Crystal & Symmetry & Method & Largest longitudinal g [mV m/N] \\
\hline
Mg$_{2}$CdZnSe$_{4}$ & I$\bar{4}$2m, No. 121 & ML-r2SCAN+rVV10 and r2SCAN & 61 \\